Predictions of a model fitted to DFT for possibly hypothetical materials (not first-principles results)

compound, space group, case, functional, remark, result
magnesium silicon phosphide, I-42d, "vacancy on the P sublattice, at the chemical potential limit most favorable to the defect", ML-r²SCAN with HSE06 band edges, further charges may be stable, defect formation energy E^f for a mid-gap Fermi level 2.6 eV
indium phosphide, F-43m, "Si substitutional on P, at the chemical potential limit most favorable to the defect", ML-r²SCAN+rVV10 with HSE06 band edges, further charges may be stable, defect formation energy E^f for a mid-gap Fermi level 1.0 eV
Ag2 Be1 Se4 Si1, I-4, "Al substitutional on Si, at the chemical potential limit most favorable to the defect", ML-r²SCAN with HSE06 band edges, further charges may be stable, defect formation energy E^f for a mid-gap Fermi level -0.1 eV
manganese tetraphosphide, P-1, "N substitutional on P, at the chemical potential limit most favorable to the defect", ML-r²SCAN with HSE06 band edges, further charges may be stable, defect formation energy E^f for a mid-gap Fermi level 2.2 eV
RbYCuCl5, C2/c, Dy on Y's site, "an ML model of the study of a defect (r²SCAN+rVV10, against HSE06's band edges)", further charges may be stable, "defect formation energy for a midgap Fermi level, minimized over the allowed atomic chemical potentials 0.2 eV"
magnesium metasilicate, R-3, interstitial F atom, "an ML model of the study of a defect (r²SCAN, against HSE06's band edges)", further charges may be stable, "defect formation energy for a midgap Fermi level, minimized over the allowed atomic chemical potentials 4.2 eV"
CaSc2HfS6, P-1, Hf vacancy, "an ML model of the study of a defect (r²SCAN, against HSE06's band edges)", further charges may be stable, "defect formation energy for a midgap Fermi level, minimized over the allowed atomic chemical potentials 2.6 eV"
Si, Fd-3m, "Si vacancy, in the growth that favours it most", ML-r²SCAN with HSE06 band edges, further charges may be stable, defect formation energy E^f for a mid-gap Fermi level 3.9 eV
lithium hexafluorohafnate, P-62m, "vacancy on the F sublattice, at the chemical potential limit most favorable to the defect", ML-r²SCAN with HSE06 band edges, further charges may be stable, defect formation energy E^f for a mid-gap Fermi level -1.5 eV
Ba1 Li1 O9 V3, P2_12_12_1, "Ba-on-Li antisite defect, at the chemical potential limit most favorable to the defect", ML-r²SCAN with HSE06 band edges, further charges may be stable, defect formation energy E^f for a mid-gap Fermi level 0.4 eV
half-Heusler YNiSb, -, "Ge substitutional on Sb, at the chemical potential limit most favorable to the defect", ML-r²SCAN with HSE06 band edges, further charges may be stable, defect formation energy E^f for a mid-gap Fermi level 0.3 eV
ordered AlSb0.5As0.5, I-42d, "O substitutional on Sb, at the chemical potential limit most favorable to the defect", ML-r²SCAN+rVV10 with HSE06 band edges, further charges may be stable, defect formation energy E^f for a mid-gap Fermi level 3.0 eV
Ag1 Al3 As2 S2, P-4m2, "vacancy on the Ag sublattice, at the chemical potential limit most favorable to the defect", ML-r²SCAN with HSE06 band edges, further charges may be stable, defect formation energy E^f for a mid-gap Fermi level 0.1 eV
monoclinic lithium boron nitride, -, interstitial Se atom, "an ML model of the study of a defect (r²SCAN, against HSE06's band edges)", further charges may be stable, "defect formation energy for a midgap Fermi level, minimized over the allowed atomic chemical potentials 4.6 eV"
InAl2N3, Cc, "interstitial H, in the growth that favours it most", ML-r²SCAN with HSE06 band edges, further charges may be stable, defect formation energy E^f for a mid-gap Fermi level 1.1 eV
Ge1 S3 Sr1, P2_1/c, "Cd substitutional on Ge, at the chemical potential limit most favorable to the defect", ML-r²SCAN+rVV10 with HSE06 band edges, further charges may be stable, defect formation energy E^f for a mid-gap Fermi level 1.6 eV
Al2GeSe, I-42d, "Fe on Al's site, in the growth that favours it most", ML-r²SCAN with HSE06 band edges, further charges may be stable, defect formation energy E^f for a mid-gap Fermi level 2.4 eV
Al1 Ge1 Se1, R-3m, "vacancy on the Ge sublattice, at the chemical potential limit most favorable to the defect", ML-r²SCAN+rVV10 with HSE06 band edges, further charges may be stable, defect formation energy E^f for a mid-gap Fermi level 1.7 eV
Rb2PtCl6, Fm-3m, "O on Cl's site, in the growth that favours it most", ML-r²SCAN+rVV10 with HSE06 band edges, further charges may be stable, defect formation energy E^f for a mid-gap Fermi level 1.8 eV
Al2 C2 Mg1, P-3m1, "native Al interstitial, at the chemical potential limit most favorable to the defect", ML-r²SCAN with HSE06 band edges, further charges may be stable, defect formation energy E^f for a mid-gap Fermi level 5.4 eV
Y3AgSnSe7, P-1, "Ag vacancy, in the growth that favours it most", ML-r²SCAN+rVV10 with HSE06 band edges, further charges may be stable, defect formation energy E^f for a mid-gap Fermi level 0.4 eV
CuInSe2, I-42d, "Mg on In's site, in the growth that favours it most", ML-r²SCAN with HSE06 band edges, further charges may be stable, defect formation energy E^f for a mid-gap Fermi level 0.3 eV
Ca1 Mg1 P2 Sr1, Cmc2_1, Li substitutional on Ca, "an ML model of the study of a defect (r²SCAN, against HSE06's band edges)", further charges may be stable, "defect formation energy for a midgap Fermi level, minimized over the allowed atomic chemical potentials 0.8 eV"
Ca3SiO, Pm-3m, "interstitial H, in the growth that favours it most", ML-r²SCAN with HSE06 band edges, further charges may be stable, defect formation energy E^f for a mid-gap Fermi level 1.2 eV